Surrogate-model predictions

estimated HSE06 hybrid DFT run on gallium mononitride, nitrogen-beryllium pair (N_i–Be_Ga) (remark: shallow levels aren't counted) finished: ε(2+/+) − E_v = 0.87 eV
estimated HSE06 hybrid DFT run on baddeleyite-type hafnium(IV) oxide, manganese-tungsten pair (Mn_i–W_Hf) (remark: shallow levels aren't counted) finished: ε(2−/3−) − E_v = 5.36 eV